Estimated by a model fitted to DFT

LaInO3(001) covered by Pb(111) | ML-r²SCAN+rVV10 (remark: this method failed a lab check: a work of adhesion's change between two substrates) | work of separation (WoS) 0.73 J m⁻²
P6/mmm LaCu2(0001) deposited on F-43m BP(111)B | ML-r²SCAN+rVV10 (remark: this method failed a lab check: work of separation) | work of interfacial separation 2.34 J m⁻²
R-3m CuAlO2(01-12) deposited on F-43m BeTe(110) | ML-r²SCAN+rVV10 | work of interfacial separation 0.46 J m⁻²
P4/mmm MnPt(110) deposited on I4/mcm CsN3(110) | ML-r²SCAN+rVV10 (remark: this method failed a lab check: work of separation) | work of interfacial separation 0.24 J m⁻²
I4/mmm Pa(101) deposited on R-3m Sr2NBr(10-11) | ML-r²SCAN+rVV10 (remark: this method failed a lab check: work of separation) | work of interfacial separation 1.75 J m⁻²
P6/mmm VB2(10-12) deposited on P21/c HfO2(11-1) | ML-r²SCAN+rVV10 (remark: this method failed a lab check: work of separation) | work of interfacial separation 1.87 J m⁻²
I41/amd Mo2N(001) on R-3m Ca2AsI(10-14) | ML-r²SCAN+rVV10 (remark: this method failed a lab check: work of separation) | work of interfacial separation 1 J m⁻²
Pnnm OsSb2(010) deposited on Pnma LaRhO3(001) | ML-r²SCAN+rVV10 | work of interfacial separation 1.86 J m⁻²
P63/mmc PtSb(10-10) on I-42d CdSnP2(110) | ML-r²SCAN+rVV10 (remark: this method failed a lab check: work of separation) | work of interfacial separation 1.34 J m⁻²
Fm-3m Ir(110) deposited on P42/mnm Ti2N(210) | ML-r²SCAN+rVV10 | work of interfacial separation 5.31 J m⁻²
ZrSi(111) covered by Ga(010) | ML-r²SCAN+rVV10 (remark: this method has passed no lab check, and failed one on pairs that react) | work of separation (WoS) 2.29 J m⁻²
P42/n Hf3Ge(100) on Fm-3m Ca(100) | ML-r²SCAN+rVV10 | work of interfacial separation 1.9 J m⁻²